ML estimates for known or invented materials (not first-principles results).

ML-r2SCAN+rVV10 shifted to the HSE06 gap run on lithium indium telluride Li₅InTe₃ (Cmcm, #63) finished: ideal PCE at 0.5 μm absorber thickness (direct transitions only) = 19.9 %
ML-HSE06 hybrid DFT run on Li₃SbSe₃ (Cc, #9) finished: sub-gap reflectivity R = 0.161
ML-HSE06 with spin–orbit coupling run on InP/Hg₀.₁₂₅Mg₀.₈₇₅S₀.₅₆₂₅Se₀.₄₃₇₅ heterojunction (substrate: InP(001)) finished: estimated bandgap of the second layer = 2.93 eV
ML-r2SCAN+rVV10 run on tetragonal CaHCl(001)/cubic La₂Hf₂O₇(110) finished: dipole potential step across the interface = 0.35 eV
ML-r2SCAN meta-GGA run on intermetallic Y₄Co₃Pd (P4/mmm, #123) finished: θ_D = 323 K
ML-r2SCAN meta-GGA run on SrCaZnSn (F-43m) finished: formation energy per atom including spin-orbit coupling = -0.53 eV atom⁻¹
ML-r2SCAN+rVV10 shifted to the HSE06 gap run on Ca₄Ga₂Se₂S₅ (P4/mbm, #127) finished: refractive index perpendicular to the c axis at 589 nm = 2.46
ML-r2SCAN meta-GGA run on tin carbide Sn₂C (C2/m, #12) finished: volume = 25.8 Å³ per atom
ML-r2SCAN+U run on vanadium gallium iron oxide V₃Ga₄Fe₂O₁₅ (Cmc2₁, #36) finished: Poisson's coefficient ν = 0.315
ML-r2SCAN meta-GGA run on Rb₂GeO₃ (Cmce, #64) finished: Fröhlich α (electrons) = 3.26
ML-r2SCAN meta-GGA run on BaSr2Si7P36Au14 (R-3) finished: frequency of the highest phonon mode = 527 cm⁻¹
ML-r2SCAN+U shifted to the HSE06 gap run on strontium iron neptunium oxide Sr₂FeNpO₆ (P2₁/c, #14) finished: direct absorption onset at α = 1 μm⁻¹ = 2.63 eV